* CaMgS2 (P3m1): ML-r²SCAN+rVV10 average lattice thermal conductivity κL at 300 K without isotope scattering (Boltzmann transport equation, r2SCAN) 12.9 W/m·K
* Lu6MgCo2O12 (Pnma), at 300 K: ML-r2SCAN meta-GGA isotopically pure lattice thermal conductivity 4.5 W/m·K
* monoclinic Dy6MnSO17 (C2/c), calculated at 300 K: ML-r2SCAN meta-GGA isotopically pure lattice thermal conductivity 3.9 W/m·K
* CuGaTeS (Cc): ML-r²SCAN+rVV10 average lattice thermal conductivity κL at 300 K without isotope scattering (Boltzmann transport equation, r2SCAN) 8.6 W/m·K